NaLi₂CeSb₂ (P3̄m1, trigonal) | ML-r²SCAN+rVV10 (remark: without LO-TO splitting) | highest-frequency Γ mode without LO–TO splitting: 346 1/cm
Ca₂MoO₄ (Fd3̄m, cubic) | ML-r2SCAN meta-GGA (remark: without LO-TO splitting) | highest-frequency Γ mode without LO–TO splitting: 708 1/cm
Sc₃TiO₆ (Ia3̄, cubic) | ML-r²SCAN+U (remark: without LO-TO splitting) | highest-frequency Γ mode without LO–TO splitting: 658 1/cm
Cu₂S (Pnma, orthorhombic) | ML-r2SCAN meta-GGA (remark: without LO-TO splitting) | highest-frequency Γ mode without LO–TO splitting: 332 1/cm